Estimated by a model fitted to DFT

A-type La2O3, Nb at a site normally held by La adjacent to the Ta_La substitutional defect | surrogate HSE06 | stabilization energy of the pair in Nb_La(+2) + Ta_La(+2) → Nb_La–Ta_La(+4): 0.16 eV
θ-Al2O3, nearest-neighbor pair of Ta at an Al site and Sr replacing an Al atom | surrogate HSE06 | binding energy for all-neutral constituents: 4.6 eV
CuAu-I ordered InGaAs2 (P-4m2), Al_Ga-Zr_In complex, an ordered alloy | surrogate HSE06 | binding energy (positive if they attract) (between neutral defects): -0.04 eV
zinc-blende GaP, Li on Ga's site next to N on P's site | estimated HSE06 | binding energy (positive if they attract) (Li_Ga(0) + N_P(0) → Li_Ga–N_P(0)): 0.68 eV
wurtzite GaN (P63mc), K substituting for Ga paired with Y in place of one Ga atom | ML-HSE06 | binding energy when E_F lies at the valence band's top: 0.11 eV
B4 ZnO, Na-on-Zn substitution as a nearest neighbour of B at a site normally held by Zn | estimated HSE06 | equilibrium binding energy at mid-gap: 0.79 eV
ferroelectric orthorhombic HfO2, Sn_Hf-Li_i pair | ML-HSE06 | stabilization energy of the pair in Sn_Hf(-2) + Li_i(+1) → Sn_Hf–Li_i(-1): 0.73 eV
diamond cubic Si (Fd-3m), Pt on Si's site next to interstitial vanadium (V, which isn't a vacancy) | ML-predicted HSE06 | binding energy (positive if they attract) (Pt_Si(0) + vanadium_i(+1) → Pt_Si–vanadium_i(+1)): 1.24 eV
α-quartz SiO2 (P3221), V_O-F_i complex | estimated HSE06 (remark: shallow levels aren't counted) | location of ε(+1/-1) above the valence band edge: 4.61 eV
beta-Ga2O3, In at a site normally held by Ga as a nearest neighbour of substitutional Mo on the Ga site | ML-HSE06 | binding energy (positive if they attract) (In_Ga(0) + Mo_Ga(+3) → In_Ga–Mo_Ga(+3)): -0.08 eV
rock-salt MgO, Zn at a site normally held by Mg and one K atom in an interstitial position on neighbouring sites | ML-estimated HSE06 | reaction energy gain for Zn_Mg(-1) + K_i(+1) + e⁻ → Zn_Mg–K_i(-1): 0.96 eV
w-AlN, N at a site normally held by Al paired with a single I atom replacing N at nearest-neighbour distance | ML-HSE06 | binding energy (positive if they attract) (I_N(+2) + N_Al(-2) → I_N–N_Al(0)): 4.7 eV
SiC, Cd on the C site paired with a C vacancy carrying total charge 0, 3C | ML-r2SCAN | energy barrier for diffusion (excluding formation): 5.84 eV
monoclinic ZrO2, nearest-neighbour pair of a single Cd atom replacing Zr and one Ba atom in place of a host Zr atom | ML-HSE06 (remark: shallow levels aren't counted) | 0/-1 ionization level above the VBM: 1.16 eV
HfZrO4 (Pc), complex of W at a Hf site and a K atom at an interstitial site, an ordered alloy | ML-predicted HSE06 (remark: shallow levels aren't counted) | location of ε(+2/+1) above the valence band edge: 3.34 eV
InGaZnO4 (P2/m), nearest-neighbor pair of an iron interstitial and tantalum substituting for gallium, an ordered alloy | estimated HSE06 (remark: shallow levels aren't counted) | transition level above valence band (+5/+4): 0.31 eV
BeO, P atom at an interstitial site carrying total charge +1, wurtzite | ML-estimated r2SCAN | kinetic barrier to long-range diffusion: 1.56 eV
tetragonal SrTiO3, Ge on the Sr sublattice and Al substituting for Ti on neighbouring sites | ML-estimated HSE06 | binding energy of the pair in charge state +3: 0.33 eV
sinoite (Si2N2O), Mg_Si-Y_Si complex | ML-estimated HSE06 | binding energy of the complex formed via Mg_Si(-2) + Y_Si(-1) → Mg_Si–Y_Si(-3): -1.32 eV
diamond, Co at an interstitial site and Fe at an interstitial site side by side | estimated HSE06 | energy released by the reaction Co_i(0) + Fe_i(0) → Co_i–Fe_i(0): 1.75 eV
zinc-blende ZnSe, F on the Se site paired with Li replacing a Zn atom | ML-HSE06 | neutral binding energy: 3.44 eV
2H-MoS2 (P63/mmc), Ba on Mo's site next to interstitial Li | estimated HSE06 | binding energy (positive if they attract) (between neutral defects): 1.67 eV
zinc-blende InP, complex of rhenium on the indium site and selenium replacing a phosphorus atom | ML-predicted HSE06 (remark: shallow levels aren't counted) | transition level above valence band (+2/+1): 0.54 eV
fluorite CeO2, C on Ce's site next to Ca on Ce's site | surrogate HSE06 | reaction energy gain for C_Ce(+1) + Ca_Ce(0) → C_Ce–Ca_Ce(+1): 1.21 eV